Estimated by a model fitted to DFT

ferroelectric orthorhombic hafnium oxide, complex of an I dopant on an O site and interstitial Cu
functional: ML-hybrid DFT (HSE06)
binding energy for Fermi level in the middle of the gap (isolated defects minus complex): 0.3 eV

beta-gallium oxide, complex of a Si dopant on a Ga site and interstitial Na
functional: estimated hybrid DFT (HSE06)
binding energy for neutral pair from neutral constituents (isolated defects minus complex): -0.39 eV